Approximate values from a learned model for possibly hypothetical materials (not simulated directly)

[ML-r2SCAN+rVV10] TiAl(101) on Ta2O5(100) (B-type pentoxide structure) (remark: this method failed a lab check): interface separation energy = 1.9 J/m²
[ML-HSE06] Sr2Ge(001) surface (Pnma, no. 62), from the bulk band edges: valence band maximum below the vacuum level = 2.5 eV
[ML-r²SCAN] non-crystalline Si0.61B0.3Ti0.07Mg0.02O0.973N0.571 (remark: a learned potential made the glass): total dielectric constant (electronic + ionic) = 5.8
[ML-r2SCAN+rVV10] Ti2MoAs5 (C2/m, no. 12): compression modulus = 126 GPa